Machine-learning estimates, not calculations

surrogate r²SCAN+rVV10 gives I-4 ZnAl2Se4(100)/Pnma BaI2(100) an ideal work of separation (W_sep) of 0.7 J/m².
surrogate r²SCAN+rVV10 gives Ce(111) on Pd2Si(11−21) (Fe2P structure) (remark: this method has passed no lab check, and failed one on pairs that react) a separation work of 2.9 J/m².
surrogate r²SCAN+rVV10 gives Fm-3m RbCl(110)/Fm-3m RbBr(110) an ideal work of separation (W_sep) of 0.6 J/m².
surrogate r²SCAN+rVV10 gives Pnma Ir3Si4(100)/R-3m MoB2(01-12) an ideal work of separation (W_sep) of 3.7 J/m².
surrogate r²SCAN+rVV10 predicts that Fm-3m Au(110)/R-3m CdCN2(01-12) (remark: this method failed a lab check: work of separation) has an ideal work of separation (W_sep) of 0.9 J/m².
surrogate r²SCAN+rVV10 predicts that Pm-3m NbRh3(100)/I4/mmm Y2BiO2(101) has an ideal work of separation (W_sep) of 2.2 J/m².
surrogate r²SCAN+rVV10 gives P6/mmm TaB2(10-11) on Fm-3m LiH(100) (remark: this method failed a lab check: work of separation) an ideal work of separation (W_sep) of 1.4 J/m².
surrogate r²SCAN+rVV10 predicts that Fm-3m Pd(100)/P4/mbm V3B2(110) has an ideal work of separation (W_sep) of 5.2 J/m².
surrogate r²SCAN+rVV10 predicts that I4/m Hf5Te4(110)/Fm-3m PrH2(110) has an ideal work of separation (W_sep) of 1.1 J/m².
surrogate r²SCAN+rVV10 predicts that P-6m2 TaN(10-11) on Fm-3m HoTe(100) has an ideal work of separation (W_sep) of 2.3 J/m².
surrogate r²SCAN+rVV10 predicts that P63/mmc ZrNi3(0001)/R-3c Al2O3(01-12) (remark: this method failed a lab check: work of separation) has an ideal work of separation (W_sep) of 2 J/m².
surrogate r²SCAN+rVV10 predicts that I4/m Nb5Se4(100)/P6/mmm CoSn(10-10) has an ideal work of separation (W_sep) of 1.1 J/m².
surrogate r²SCAN+rVV10 predicts that R-3m RbDyO2(10-11)/I4/mcm KN3(112) has an ideal work of separation (W_sep) of 0.5 J/m².
surrogate r²SCAN+rVV10 gives P4/mbm Nb3B2(100) on Imma BaAg2(011) an ideal work of separation (W_sep) of 2 J/m².
surrogate r²SCAN+rVV10 predicts that Ru(0001) bonded to Al2O3(01−12) (corundum structure) (remark: this method failed a lab check: a work of adhesion's change between two substrates) has a separation work of 1.7 J/m².
surrogate r²SCAN+rVV10 gives Pnma IrSi(101) on Cm B4C(010) (remark: this method failed a lab check: work of separation) an ideal work of separation (W_sep) of 3.1 J/m².
surrogate r²SCAN+rVV10 gives Fddd TiGe2(111)/R-3m NaTmS2(10-14) (remark: this method failed a lab check: work of separation) an ideal work of separation (W_sep) of 0.6 J/m².
surrogate r²SCAN+rVV10 predicts that P63/mmc LiO(0001) on P63/mmc MoTe2(0001) has an ideal work of separation (W_sep) of 0.4 J/m².
surrogate r²SCAN+rVV10 gives P63/mmc ScTe(10-10) on Fd-3m Ge(111) (remark: this method failed a lab check: work of separation) an ideal work of separation (W_sep) of 1 J/m².
surrogate r²SCAN+rVV10 predicts that P213 PdGa(100)/R-3m BaGeF6(01-12) (remark: this method failed a lab check: work of separation) has an ideal work of separation (W_sep) of 0.4 J/m².
surrogate r²SCAN+rVV10 gives P3221 SiO2(10-11)/I4/mmm Ca4Sb2O(001) an ideal work of separation (W_sep) of 1.7 J/m².
surrogate r²SCAN+rVV10 gives Pm-3m LiTl(111)/Fm-3m BaF2(111) (remark: this method failed a lab check: work of separation) an ideal work of separation (W_sep) of 0.7 J/m².
surrogate r²SCAN+rVV10 predicts that I4/mcm SrS2(100)/P-3m1 CaZn2As2(10-11) has an ideal work of separation (W_sep) of 0.7 J/m².
surrogate r²SCAN+rVV10 predicts that Pm-3m LaB6(111)/Fd-3m ZnGa2O4(111) (remark: this method failed a lab check: work of separation) has an ideal work of separation (W_sep) of 1.9 J/m².